At the ML-r2SCAN level, Os<sub>3</sub>RuAg<sub>3</sub> [No. 12] shows an unscreened Drude ħω_p of 4.4 eV.
According to ML-r2SCAN+U, Ba<sub>3</sub>MgO<sub>4</sub> [No. 58] has a V/N of 19 Å³ per atom.
According to ML-r2SCAN+rVV10, CdScTeS [No. 160] has a Θ<sub>D</sub> of 213 K.
At the ML-r2SCAN level, Hf2ZnIr [C2/m] shows a lowest plasmon excitation energy of 16 eV.